# A fitted model's guesses

ML-r2SCAN run on largely disordered NiZr on amorphous ZrO2 with 2 O/nm² between them (remark: a learned potential made the glass) finished: unrelaxed work of adhesion = 4.28 J m-2